Approximate values from a learned model for materials that may not exist (not simulated directly):

* BaTi$_{0.5}$Sn$_{0.5}$O$_3$–BaGe$_{0.25}$Hf$_{0.75}$O$_3$ heterointerface, pseudomorphic on SrTiO$_3$(001): an ML model of a dielectric-dependent hybrid + SOC (remark: this method failed a lab check) hole barrier from the first layer into the second 0.00 eV
* MnPd$_6$Sb (space group P4/mmm, no. 123): ML-r2SCAN meta-GGA energy of formation -0.38 eV per atom
* BaAg$_2$Te$_2$ (space group Fddd, no. 70): ML-r2SCAN+rVV10 predicted band gap 1.28 eV
* Ca$_2$As (space group P$\bar{3}$m1, no. 164), (01$\bar{1}$3)-oriented surface: ML-r2SCAN+rVV10 surface energy 0.52 J/m²
* MgB$_2$/GaSb(001) stack: ML-r2SCAN meta-GGA interface energy 0.83 J/m²
* cubic ThN(110)/tetragonal BaO$_2$(001) interface: ML-r2SCAN+rVV10 with HSE06 band edges (remark: this method failed a lab check) electron barrier 1.59 eV
* amorphous Cu49Nb26Al15Hf10 oxide: ML-r2SCAN+rVV10 (remark: a learned potential made the glass) Young's modulus 92 GPa
* KNaLiBiO4 (space group P2/c), In on Na's site: an ML model of the study of a defect (r2SCAN, against HSE06's band edges) (remark: further charges may be stable) defect's formation energy in mid-gap, under the growth that favours it 0.10 eV
* GeP$_2$S$_6$ (space group P4$_2$/m, no. 84): ML-r2SCAN+rVV10 shear modulus 13.2 GPa
* KZn(HF2)F4 (space group I41/amd): ML-r2SCAN meta-GGA mean electron mass 3.0 electron masses
* TmMn6Ge6 (space group P6/mmm): ML-r2SCAN meta-GGA plasma frequency 1.99 eV
* Fr$_4$Sr$_5$Li$_2$CaSc$_2$Sb$_8$ (space group Ibam, no. 72): ML-r2SCAN+rVV10 hole mass 0.90 m_e
* I4/mcm Ta5Ge3(101) on Ima2 Ca2Al2O5(010): ML-r2SCAN+rVV10 (remark: this method failed a lab check) work of separation 2.10 J/m²
* CsCrV2O7 (space group P2/c), neutral Cr vacancy, Cr-rich: ML-r2SCAN meta-GGA defect formation energy 8.54 eV
* GaSb$_{0.9375}$As$_{0.0625}$–InSb heterointerface, pseudomorphic on GaSb(001): ML-HSE06 + SOC (remark: this method failed a lab check) hole barrier from the first layer into the second -0.32 eV
* antifluorite Mg$_2$Si(111) on top of cubic ZnS(100): ML-r2SCAN+rVV10 (remark: this method failed a lab check) work of separation 1.00 J/m²